Crystal & Space group & Method & Remark & Result \\
\hline
a-Si–Al–O–N (34.3 at.% Si, 3.8 at.% Al, 37.1 at.% O and 24.8 at.% N) & - & ML-r2SCAN+rVV10 & a learned potential made the glass & Young's modulus 145 GPa \\
Cr(OH)F & No. 19 & ML-r2SCAN+U & - & hole mass 13.8 m_e \\